Task: estimate the ML-HSE06 hybrid DFT result for C6H9ClN4O (P-1).
Answer: estimated band gap Eg 4.10 eV

Task: estimate the ML-HSE06 hybrid DFT result for CuSn(SO4)2 (C2/m).
Answer: estimated band gap Eg 2.75 eV

Q: What does ML-HSE06 hybrid DFT give for Rb2CdGeTe4 (C2/c)?
A: The estimated band gap Eg is 1.24 eV.

Task: estimate the ML-HSE06 hybrid DFT result for C12H24Ca2N6CuO24 (P-1).
Answer: estimated band gap Eg 4.01 eV

Task: estimate the ML-HSE06 hybrid DFT result for Ba15InCe4Ti12O48 (Cm).
Answer: estimated band gap Eg 1.88 eV

Q: What does ML-HSE06 hybrid DFT give for HgH2TeCl2 (Cmc2_1)?
A: The estimated band gap Eg is 3.33 eV.

Q: What does ML-HSE06 hybrid DFT give for NbNiGa (I222)?
A: The estimated band gap Eg is 0.00 eV.

Q: What does ML-HSE06 hybrid DFT give for Li2TiCl6 (P-31m)?
A: The estimated band gap Eg is 3.42 eV.

Task: estimate the ML model of an optimally tuned hybrid with spin-orbit coupling result for Na2MgBr4 (Pbam).
Answer: estimated band gap Eg 6.80 eV

Q: What does ML-G0W0 with spin-orbit coupling give for Li4ZrBi2 (I41/amd)?
A: The estimated band gap Eg is 0.32 eV.

Task: estimate the ML-HSE06 hybrid DFT result for ZnScInF6 (P312).
Answer: estimated band gap Eg 4.95 eV

Task: estimate the ML-HSE06 hybrid DFT result for Y3Mn2CoGe6Au3 (Amm2).
Answer: estimated band gap Eg 0.00 eV

Q: What does ML-HSE06 hybrid DFT give for Ba4OF3 (R-3m)?
A: The estimated band gap Eg is 0.00 eV.

Q: What does ML-HSE06 hybrid DFT give for SrMnO2Cl (P4_2/mbc)?
A: The estimated band gap Eg is 3.13 eV.

Task: estimate the ML-HSE06 hybrid DFT result for Cs2Mg6(CO3)7 (P321).
Answer: estimated band gap Eg 6.48 eV

Task: estimate the ML-HSE06 hybrid DFT result for PrOCl (P4/nmm) (remark: 4f levels left out).
Answer: estimated band gap Eg 6.03 eV

Task: estimate the ML-HSE06 hybrid DFT result for lithium indium phosphate (Ia-3d).
Answer: estimated band gap Eg 5.75 eV

Q: What does ML-HSE06 hybrid DFT give for Y3Au3Bi4 (I-43d)?
A: The estimated band gap Eg is 0.74 eV.

Task: estimate the ML-G0W0 with spin-orbit coupling result for MgBe7Te6S2 (I4_1/a).
Answer: estimated band gap Eg 3.27 eV

Task: estimate the ML-HSE06 hybrid DFT result for C2H6PONSCl2 (P-1).
Answer: estimated band gap Eg 5.11 eV

Task: estimate the ML-HSE06 hybrid DFT result for europium thioaluminate (Cccm).
Answer: estimated band gap Eg 3.26 eV

Q: What does ML-HSE06 hybrid DFT give for Mg2GaSbN4 (Pc)?
A: The estimated band gap Eg is 2.93 eV.

Task: estimate the ML-HSE06 hybrid DFT result for YSiBi3O9 (P31m).
Answer: estimated band gap Eg 1.97 eV

Q: What does ML-HSE06 hybrid DFT give for Be2MoHf3N6 (C2/m)?
A: The estimated band gap Eg is 0.17 eV.

Task: estimate the ML-GW (G0W0 from HSE06) result for CaSiO2 (P21).
Answer: estimated band gap Eg 2.20 eV

Task: estimate the ML-HSE06 hybrid DFT result for Y4MgAu2O9 (R3).
Answer: estimated band gap Eg 2.68 eV

Task: estimate the ML-HSE06+D3 result for AgSiP (R3m).
Answer: estimated band gap Eg 1.23 eV

Task: estimate the ML-HSE06 hybrid DFT result for CaSnF4 (P-1).
Answer: estimated band gap Eg 4.48 eV

Task: estimate the ML-HSE06 hybrid DFT result for Nb2NiTe4 (P-3m1).
Answer: estimated band gap Eg 0.00 eV

Q: What does ML-G0W0 with spin-orbit coupling give for MgBe3Ga8Se13 (P3m1)?
A: The estimated band gap Eg is 1.82 eV.

Task: estimate the ML-PBE0 result for Ba15CoS4F24 (Cm).
Answer: estimated band gap Eg 4.48 eV

Q: What does ML-HSE06 hybrid DFT give for Sr3LaBi3 (P2_13)?
A: The estimated band gap Eg is 1.10 eV.